Estimated by a model fitted to DFT

| Crystal | System | Functional | Remark | Result |
|---|---|---|---|---|
| CuAu-I ordered GaInAs2 | pair made of a Sb-for-In substitution and a Zn-for-Ga substitution, an ordered alloy | ML-estimated HSE06 | - | E_bind (> 0 is attractive) for (Sb_In–Zn_Ga)[+] from Sb_In[2+] + Zn_Ga[−] 0.52 eV |
| tetragonal TiSrO3 | pair made of a Ga-for-Ti substitution and a Se-for-O substitution | estimated HSE06 | shallow levels aren't counted | trap level Et − Ev (3+/5+) 0.71 eV |